Estimates from a network trained on simulations for real and hypothetical materials.

## a-HfSiO$_{4}$ with a crystalline Hf$_{3}$AlN$_{4}$ metal gate, with 4.5 interfacial O atoms per nm²
ML-r²SCAN results
remark: a learned potential made the glass; this method failed a lab check
effective work function: 4.11 eV

## amorphous 63HfO$_{2}$-33GeO$_{2}$-4TiO$_{2}$ (mol%)
ML-r2SCAN with HSE06's shift results
remark: a learned potential made the glass; this method failed a lab check
estimated Tauc gap: 4.85 eV

## Hg0.25Mg0.75Se0.75Te0.25/In0.375Al0.625As0.5625P0.4375 on InAs(001)
ML-HSE06+SOC results
remark: this method failed a lab check
electron barrier from the first layer into the second: 0.24 eV

## 4H-SiC covered by a-Dy$_{0.8}$Hf$_{0.2}$O$_{1.6}$
ML-r2SCAN with hybrid band edges results
remark: a learned potential made the glass; this method failed a lab check; 4f levels left out
electron barrier: 0.03 eV

## Pm-3m FeCo(110) on Ia-3 Gd2O3(110)
ML-r2SCAN+rVV10 results
remark: this method failed a lab check
work of separation: 1.42 J/m²

## SrZr$_{0.25}$Ge$_{0.75}$O$_{3}$/PbSnO$_{3}$ heterostructure (substrate: SrTiO$_{3}$(001))
an ML model of a dielectric-dependent hybrid+SOC results
remark: this method failed a lab check
electron barrier from the first layer into the second: -0.88 eV

## In$_{0.75}$Al$_{0.25}$As/CdSe heterostructure (substrate: InP(001))
ML-HSE06+SOC results
remark: this method failed a lab check
hole barrier from the first layer into the second: 0.67 eV

## CoMn on amorphous SiO2
ML-r²SCAN results
remark: a learned potential made the glass
unrelaxed work of separation: 1.13 J/m²

## Ni$_{2}$Cu$_{4}$Hf$_{3}$ in I2$_{1}$3
ML-r²SCAN results
plasma frequency: 2.57 eV

## NaAlO$_{2}$ (sodium aluminate) in Cc
ML-HSE results
estimated band gap: 5.37 eV

## two-layer Cu$_{2}$WS$_{4}$ slab
ML-r2SCAN+rVV10 results
remark: this method failed a lab check
work of separation: 0.274 J/m²

## Ag$_{11}$GaInMg$_{15}$ in P4/nmm
ML-r²SCAN results
plasma frequency: 6.54 eV

## Ca2Zn2P3 in C2/m, (20-1) surface, from the bulk band edges
ML-HSE results
ionization potential: 3.04 eV

## SrF$_{2}$(110) with a Pt$_{3}$Sn(111) overlayer
ML-r2SCAN+rVV10 results
remark: this method failed a lab check
work of separation: 0.54 J/m²

## (21$\bar{3}$1)-oriented Sc$_{2}$SiSe surface in R$\bar{3}$m
ML-r²SCAN results
work function: 4.26 eV

## PtLaSiO in P4/nmm
ML-r²SCAN results
energy of formation: -2.13 eV per atom